an ML model of a dielectric-dependent hybrid with spin–orbit coupling gives the junction between SrGe₀.₇₅Ti₀.₂₅O₃ and lead metastannate, pseudomorphic on KSbO₃(001) (remark: this method failed a lab check) a band offset CBM(second layer) − CBM(first layer) of -0.39 eV.

an ML model of a dielectric-dependent hybrid with spin–orbit coupling gives the junction between β-Al₀.₇₅In₀.₅Ga₀.₇₅O₃ and β-AlGaO₃, pseudomorphic on β-Al₁.₅In₀.₅O₃(001) (remark: this method failed a lab check) a band offset CBM(second layer) − CBM(first layer) of 0.85 eV.

an ML model of a dielectric-dependent hybrid with spin–orbit coupling gives the junction between Na₀.₅K₀.₅NbO₃ and sodium antimonate, pseudomorphic on KSbO₃(001) (remark: this method failed a lab check) a band offset CBM(second layer) − CBM(first layer) of -0.62 eV.

an ML model of a dielectric-dependent hybrid with spin–orbit coupling predicts that the junction between Ca₀.₅Ba₀.₅TiO₃ and Ag₀.₅Na₀.₅TaO₃, pseudomorphic on BaSnO₃(001) (remark: this method failed a lab check) has a band offset CBM(second layer) − CBM(first layer) of 0.37 eV.

an ML model of a dielectric-dependent hybrid with spin–orbit coupling gives the junction between strontium stannate and SrTi₀.₂₅Sn₀.₇₅O₃, pseudomorphic on SrTiO₃(001) (remark: this method failed a lab check) a band offset CBM(second layer) − CBM(first layer) of 0.98 eV.

an ML model of a dielectric-dependent hybrid with spin–orbit coupling predicts that the junction between silver niobate and Sr₀.₅Pb₀.₅Sn₀.₂₅Ti₀.₇₅O₃, pseudomorphic on AgNbO₃(001) (remark: this method failed a lab check) has a band offset CBM(second layer) − CBM(first layer) of 0.63 eV.

an ML model of a dielectric-dependent hybrid with spin–orbit coupling gives the junction between β-Ga₀.₅Al₁.₅O₃ and β-Al₁.₂₅In₀.₂₅Ga₀.₅O₃, pseudomorphic on β-Al₀.₂₅In₀.₅Ga₁.₂₅O₃(010) (remark: this method failed a lab check) a band offset CBM(second layer) − CBM(first layer) of -0.63 eV.

an ML model of a dielectric-dependent hybrid with spin–orbit coupling gives the junction between lutetium scandate and Sr₀.₅Pb₀.₅Hf₀.₇₅Ge₀.₂₅O₃, pseudomorphic on NdScO₃(001) (remark: this method failed a lab check) a band offset CBM(second layer) − CBM(first layer) of -1.66 eV.

an ML model of a dielectric-dependent hybrid with spin–orbit coupling predicts that Sr0.5Pb0.5SnO3/BaZr0.25Ti0.75O3 on LaScO3(001) (remark: this method failed a lab check) has a band offset CBM(second layer) − CBM(first layer) of -0.30 eV.

an ML model of a dielectric-dependent hybrid with spin–orbit coupling predicts that the junction between lanthanum scandate and calcium stannate, pseudomorphic on NdScO₃(001) (remark: this method failed a lab check) has a band offset CBM(second layer) − CBM(first layer) of -2.30 eV.

an ML model of a dielectric-dependent hybrid with spin–orbit coupling predicts that the junction between Pb₀.₅Sr₀.₅HfO₃ and potassium tantalate, pseudomorphic on SrHf₀.₂₅Ti₀.₇₅O₃(001) (remark: this method failed a lab check) has a band offset CBM(second layer) − CBM(first layer) of -1.25 eV.

an ML model of a dielectric-dependent hybrid with spin–orbit coupling gives the junction between β-Ga₂O₃ and β-Ga₀.₅Al₁.₅O₃, pseudomorphic on β-Al₀.₅In₀.₂₅Ga₁.₂₅O₃(010) (remark: this method failed a lab check) a band offset CBM(second layer) − CBM(first layer) of 1.44 eV.

an ML model of a dielectric-dependent hybrid with spin–orbit coupling gives the junction between β-Al₀.₂₅In₀.₂₅Ga₁.₅O₃ and β-AlGaO₃, pseudomorphic on β-Al₁.₅In₀.₅O₃(−201) (remark: this method failed a lab check) a band offset CBM(second layer) − CBM(first layer) of 0.69 eV.

an ML model of a dielectric-dependent hybrid with spin–orbit coupling predicts that the junction between potassium tantalate and LaSc₀.₇₅Ga₀.₂₅O₃, pseudomorphic on BaSn₀.₅Ti₀.₅O₃(001) (remark: this method failed a lab check) has a band offset CBM(second layer) − CBM(first layer) of 2.67 eV.

an ML model of a dielectric-dependent hybrid with spin–orbit coupling gives β-Al0.25Ga1.75O3/β-Al0.5In0.5GaO3 on β-Al0.5In0.5GaO3(−201) (remark: this method failed a lab check) a band offset CBM(second layer) − CBM(first layer) of 0.10 eV.

an ML model of a dielectric-dependent hybrid with spin–orbit coupling gives BaSnO3/AgTaO3 on BaZrO3(001) (remark: this method failed a lab check) a band offset CBM(second layer) − CBM(first layer) of 1.00 eV.

an ML model of a dielectric-dependent hybrid with spin–orbit coupling gives the junction between β-Ga₂O₃ and β-Ga₀.₅Al₁.₅O₃, pseudomorphic on β-Al₁.₂₅In₀.₂₅Ga₀.₅O₃(001) (remark: this method failed a lab check) a band offset CBM(second layer) − CBM(first layer) of 1.34 eV.

an ML model of a dielectric-dependent hybrid with spin–orbit coupling gives SrSnO3/BiScO3 on SrTiO3(001) (remark: this method failed a lab check) a band offset CBM(second layer) − CBM(first layer) of 0.49 eV.

an ML model of a dielectric-dependent hybrid with spin–orbit coupling predicts that β-Al0.5In0.5GaO3/β-AlIn0.5Ga0.5O3 on β-Al1.25In0.25Ga0.5O3(010) (remark: this method failed a lab check) has a band offset CBM(second layer) − CBM(first layer) of 0.15 eV.

an ML model of a dielectric-dependent hybrid with spin–orbit coupling predicts that the junction between β-Al₁.₂₅In₀.₂₅Ga₀.₅O₃ and β-Ga₀.₇₅Al₁.₂₅O₃, pseudomorphic on β-Al₀.₂₅In₀.₅Ga₁.₂₅O₃(010) (remark: this method failed a lab check) has a band offset CBM(second layer) − CBM(first layer) of 0.45 eV.

an ML model of a dielectric-dependent hybrid with spin–orbit coupling predicts that the junction between β-Ga₁.₂₅Al₀.₇₅O₃ and β-AlGaO₃, pseudomorphic on β-Al₀.₂₅Ga₁.₇₅O₃(−201) (remark: this method failed a lab check) has a band offset CBM(second layer) − CBM(first layer) of 0.26 eV.

an ML model of a dielectric-dependent hybrid with spin–orbit coupling predicts that the junction between barium stannate and Pb₀.₅Ba₀.₅SnO₃, pseudomorphic on KTa₀.₇₅Nb₀.₂₅O₃(001) (remark: this method failed a lab check) has a band offset CBM(second layer) − CBM(first layer) of 0.21 eV.

an ML model of a dielectric-dependent hybrid with spin–orbit coupling predicts that the junction between β-Ga₁.₇₅In₀.₂₅O₃ and β-Al₀.₇₅Sc₀.₅Ga₀.₇₅O₃, pseudomorphic on β-AlIn₀.₅Ga₀.₅O₃(001) (remark: this method failed a lab check) has a band offset CBM(second layer) − CBM(first layer) of 1.24 eV.

an ML model of a dielectric-dependent hybrid with spin–orbit coupling predicts that the junction between strontium stannate and Bi₀.₅Y₀.₅ScO₃, pseudomorphic on KTa₀.₅Nb₀.₅O₃(001) (remark: this method failed a lab check) has a band offset CBM(second layer) − CBM(first layer) of 1.40 eV.